# Surrogate-model predictions (not calculations)

| Formula | Symmetry | Case | Method | Remark | Result |
|---|---|---|---|---|---|
| CuSb2Se6 | C2/c | (001) surface | ML-r2SCAN+rVV10 | - | vacuum work function 5.41 eV |
| Y4Au3K | P4/mmm | (101) surface | an ML model of the study of adsorption in HSE06 (starting from r2SCAN's structures) | - | HSE06 adsorption energy of H -0.81 eV |
| R-3m NiBr2(0001) on Pbcn MgTe2O5(010) | - | - | ML-r2SCAN+rVV10 | this method failed a lab check | work of separation 0.21 J/m2 |
| AlFe2Tm | P-6m2 | (10-12) surface | ML-DFT (r2SCAN) | - | DFT-r2SCAN CO adsorption energy -2.47 eV |
| Mg4P6N12S | I-43m | - | ML-DFT (r2SCAN) | - | total (electronic + ionic) dielectric constant 7.2 |
| IrMoGaTi3 | R-3m | - | ML-DFT (r2SCAN) | - | compression modulus 185 GPa |
| TlHCO2 | Pnna | Cu_C center | ML-r2SCAN with HSE06 band edges | further charges may be stable | transition level ε(+/0) measured from the VBM 1.03 eV |
| SrTb2NiO5 | Immm | - | ML-hybrid DFT (HSE06) | - | electronic dielectric constant 4.02 |
| ZrO2 with a W3Ga metal gate | - | - | ML-DFT (r2SCAN) | a learned potential made the glass; this method failed a lab check | eWF 4.10 eV |
| a-La36.7Zr2.8O60.6 | - | - | ML-DFT (r2SCAN) | a learned potential made the glass | static relative permittivity εr 26.8 |
| Zn3PdRh2 | R3m | - | ML-DFT (r2SCAN) | - | formation energy per atom -0.47 eV atom⁻¹ |
| Nb(110) deposited on Sr-terminated SrZrO3(010) | - | - | ML-r2SCAN+rVV10 | this method failed a lab check | work of separation 1.25 J/m2 |
| Ru2GdO5 | Pbam | - | ML-r2SCAN+U | - | G-modulus 78 GPa |
| HfO2 with a CoBi metal gate | - | - | ML-DFT (r2SCAN) | a learned potential made the glass | unrelaxed work of separation 0.12 J/m2 |
| Rb3Ga3(BO3)4 | P-43m | - | ML-r2SCAN+U | - | compression modulus 58 GPa |
| Mg5VO6 | P2/m | at 300 K | ML-r2SCAN+U | - | monoisotopic lattice thermal conductivity 28.1 W/(m·K) |
| TlNbO8P2 | P2_1/c | - | ML-DFT (r2SCAN) | - | effective mass of electrons 4.5 mₑ |
| Ti(10-10)–PtTe2 monolayer interface | - | - | ML-r2SCAN+rVV10 | - | unrelaxed work of separation W_sep 3.57 J/m2 |
| monolayer PdS2 on Nb2CS2 | - | - | ML-r2SCAN+rVV10 with HSE06 band edges | this method failed a lab check | Schottky barrier height for electrons 1.51 eV |
| Cs2SnI2Br4 | I4/mmm | - | ML-HSEsol | - | electronic dielectric constant 3.61 |
| Pnma LaYO3(001) on P-6m2 InSe(0001) | - | - | ML-r2SCAN+rVV10 with HSE06 band edges | - | valence band step from the substrate to the film -0.32 eV |
| Be2InSbO6 | R3 | neutral O vacancy, O-rich | ML-DFT (r2SCAN) | - | energy of formation 4.20 eV |
| amorphous Mo56Si39Lu5 oxide | - | - | ML-r2SCAN+rVV10 | a learned potential made the glass | ρ 3.92 g/cc |
| VH2/In2AsP(110) | - | - | ML-DFT (r2SCAN) | - | interface energy E_int 1.14 J/m2 |